However they are worded, all statements below give machine-learned estimates of the named method's results, not calculations or measurements. Some random noise has been added.

The estimated HSE06 number for the pair binding strength (energy by which the neutral pair lies below its separate neutral constituents) of the nearest-neighbour pair of an interstitial Hf atom and Ti at a site normally held by Hf in monoclinic HfO2 is about 2.1 eV.
The relaxed work of separation (cost per unit area of detaching the film, with the impurity on the more favourable face) obtained with estimated r2SCAN+rVV10 for the Al(111)/TiSi2(010) (C49 structure) boundary decorated with 2/3 ML of S (remark: this method has passed no lab check, and failed one on pairs that react) is 1.0 J/m².
The neutral-pair binding energy for substitutional F on the Si site directly beside Ga occupying one Si site in silicon, according to estimated HSE06, is 1.65 eV.
In this work, the association energy (energy released on pairing, with all species neutral) for one Li atom in an interstitial position and interstitial Zr in adjacent positions in the fluorite CeO2 lattice at the estimated HSE06 level is 0.7 eV.
Method: estimated r2SCAN; property: segregation energy (minimum dopant energy over interface sites minus its energy within the semiconductor); structure: Se on the Ge sublattice where ErSi (CrB type) meets Ge(001) (remark: an idealized interface); value: -2.81 eV.
The entry for a single BeInV defect in Ge (Fd-3m) (remark: all defects neutral) records the estimated HSE06 overall binding energy as 2.27 eV.
For a system consisting of F at an interstitial site in the interfacial region of SrSi/Si(110) (remark: an idealized interface), the estimated r2SCAN energy of segregation (dopant at the optimal interface site minus dopant in the semiconductor) is -3.3 eV.
Modelling the defect in Si (Fd-3m) made by adding the Zr_i defect to a single P2V defect with estimated HSE06, one finds that the trapping energy (energy released when the neutral cluster binds one more neutral interstitial) is about 2.9 eV.
Estimated r2SCAN puts the relaxed work of adhesion for a layer of TiN(001) on a substrate of ζ-Fe2N-type V2C(110) with N at an areal density of 9.2 nm^-2 sandwiched between them (remark: not checked against measurements) at 1.0 J/m2.
With exchange and correlation described by estimated r2SCAN+rVV10, the work of separation (relaxed separated slabs minus the joined interface, per unit area, with the impurity on its preferred side) for baddeleyite-type HfO2(111) covered first with 6.2 atoms/nm² of F and then with Pd(001) (remark: this method failed a lab check: a work of adhesion's change between two substrates) is 1.81 J/m².
If estimated HSE06 is used for the C-on-W substitution adjacent to a single Ag atom replacing W in WSe2 (P63/mmc), the resulting neutral-pair binding energy is 1.4 eV.
Checked the estimated r2SCAN+rVV10 relaxed work of separation (cost per unit area of detaching the film, with the impurity on the more favourable face) for an interface holding 7.0e14 H atoms per square centimetre between Rh(001) and SnO2(110) (rutile structure) (remark: this method failed a lab check: a work of adhesion's change between two substrates) and got about 1.4 J/m2.
The estimated HSE06 functional places the binding energy (drop in energy from two distant neutral defects to one neutral pair) for substitutional Li paired with a substitutional H atom at nearest-neighbour distance in Si at 2.31 eV.
In estimated HSE06, the incremental binding energy (separate cluster and interstitial minus the combined complex, all neutral) associated with interstitial Au added to a complex of one vacancy and three In on adjoining lattice sites in silicon is 3.2 eV.
Method: estimated HSE06; property: pairwise binding energy; structure: Sb substituting for O in the first coordination shell of As at a site normally held by O in rutile SnO2 (remark: all defects neutral); value: 0.52 eV.
In estimated r2SCAN, the separation energy per unit area (after relaxation, impurity kept on the side that minimizes the energy) associated with the Ga(010)/WSi-ended W5Si3(110) (W5Si3 structure) boundary decorated with 9.0 atoms of C per square nanometre (remark: not checked against measurements) is about 1.1 J/m².
